These calculated values have been blurred a little, so none is exact

We ran approximate HSE06 on a S-for-O substitution adjacent to a F-for-O substitution (S_O–F_O) in monoclinic HfO2 (space group P21/c, #14) (remark: a level of F_O–S_O may be missing) and found that its binding energy (positive if they attract) (F_O(+1) + S_O(+2) → F_O–S_O(+3)) is -0.22 eV.

When Y on Zr's site next to Y on Zr's site in monoclinic ZrO2 (space group P21/c) is calculated with approximate HSE06 (remark: the host may rearrange around Y_Zr–Y_Zr(+1)), the transition level above valence band (+1/0) is 0.82 eV.

When a Sc-for-Ti substitution adjacent to a Nb-for-Ti substitution (Sc_Ti–Nb_Ti) in tetragonal TiSrO3 (space group I4/mcm, #140) is calculated with approximate HSE06 (remark: sensitive to the host's soft mode; the perfect host can distort, which the reference lacks), the binding energy (positive if they attract) (Fermi level at the host's own trapped hole's level) is -0.02 eV.

We ran approximate HSE06 on antisite P on the In sublattice adjacent to a C-for-P substitution (P_In–C_P) in InP and found that its transition level below conduction band (0/-1) is 0.23 eV.

When a vacant As site adjacent to a Si-for-Ga substitution (Va_As–Si_Ga) in GaAs is calculated with approximate HSE06 (remark: Si_Ga–v_As can rearrange into a lower defect; v_As can rearrange into a lower defect), the binding energy (positive if they attract) (Si_Ga(+1) + v_As(-1) → Si_Ga–v_As(0)) is 0.27 eV.

When Mo hopping between interstitial positions in zinc blende ZnS (+3 charge state, unpaired electrons: 3) is calculated with approximate r2SCAN, the migration barrier (in all three dimensions) is 1.38 eV.

When Ge-vacancy-assisted migration of Ge-site Sn in rutile GeO2 (-4 charge state) is calculated with approximate r2SCAN, the migration barrier (along [0 0 1]) is 3.27 eV.

We ran approximate HSE06 on a vacant O site adjacent to a Be-for-Ga substitution (Va_O–Be_Ga) in beta-Ga2O3 (space group C2/m, #12) and found that its binding energy (positive if they attract) (Be_Ga(-1) + v_O(+2) → Be_Ga–v_O(+1)) is 2.23 eV.

When a vacant O site (Va_O) in wurtzite BeO (space group P63mc, #186) is calculated with approximate HSE06, the transition level above valence band (0/-2) is 8.45 eV.

We ran approximate HSE06 on Si hopping between interstitial positions in AlAs (neutral) (remark: At the highest saddle the closed shell isn't the lowest electronic state; If the spin changes on the way, to 2 unpaired electrons, the barrier in r2SCAN could be as low as 0.52 eV) and found that its migration barrier (in all three dimensions) is 0.88 eV.

When Na hopping between interstitial positions in zircon-type ZrSiO4 (+1 charge state) is calculated with approximate r2SCAN, the migration barrier (along [0 0 1]) is 0.18 eV.

We ran approximate HSE06 on a substitutional Be impurity adjacent to a substitutional B impurity (Be_C–B_C) in diamond (C) and found that its binding energy (positive if they attract) (B_C(-1) + Be_C(+1) → B_C–Be_C(0)) is 2.17 eV.

When H at an interstitial site adjacent to a vanadium-for-Si substitution in 4H-SiC is calculated with approximate HSE06, the transition level above valence band (+1/0) is 1.03 eV.

When a Si-for-As substitution adjacent to a Si-for-As substitution (Si_As–Si_As) in cubic BAs is calculated with approximate HSE06, the binding energy (positive if they attract) (Fermi level at the valence band's top) is -0.28 eV.

When Ga-vacancy-assisted migration of Ga-site Ca in GaSb (-4 charge state) is calculated with approximate HSE06 (remark: The guest and the vacancy have formal charges of one sign, so they may repel, and be kept together only by the definition), the migration barrier (in all three dimensions) is 2.34 eV.

We ran approximate HSE06 on N on O's site next to Y on Zr's site in HfZrO4 (space group Pc) (an ordered alloy) and found that its binding energy (positive if they attract) (between neutral defects) is 1.69 eV.